{"compound": "BaHfVO5", "space_group": "Fddd", "method": "ML-PBEsol+U", "birefringence": 0.09}